Estimated by a model fitted to DFT

crystal; theory; remark; work of separation W_sep [J/m2]
Au(001) on NiSi2(111) (fluorite structure); ML-predicted r2SCAN+rVV10; this method has passed no lab check, and failed one on pairs that react; 2.5
Cu2O(110)/AgLaOS(102) stack; ML-predicted r2SCAN+rVV10; -; 1.6
NbRu(101)/NiB(010) stack; ML-predicted r2SCAN+rVV10; -; 4
Fd-3m SrPd2(110) on Fd-3m C(110); ML-predicted r2SCAN+rVV10; this method failed a lab check: work of separation; 2.9
I4/mmm TiAl3(101) on Fm-3m Li2Te(110); ML-predicted r2SCAN+rVV10; this method failed a lab check: work of separation; 0.9
LiPb(11-20)/rock-salt NbN(100) stack; ML-predicted r2SCAN+rVV10; -; 1.1
Pd(111)/N-terminated ε-TaN-structured TaN(11−21) stack; ML-predicted r2SCAN+rVV10; this method has passed no lab check, and failed one on pairs that react; 3.1
Fe(110)/Ni2B(112) stack; ML-predicted r2SCAN+rVV10; this method has passed no lab check, and failed one on pairs that react; 4.7
TiGe2(111)/Pd(100) stack; ML-predicted r2SCAN+rVV10; -; 3.7
Pnma SrCaSi(100) on Fddd Ag2SO4(001); ML-predicted r2SCAN+rVV10; -; 1.7
PdAs2(110)/ZnTe(110) stack; ML-predicted r2SCAN+rVV10; this method failed a lab check: work of separation; 1
PrMg2(110)/Cr3C2(101) stack; ML-predicted r2SCAN+rVV10; -; 3.3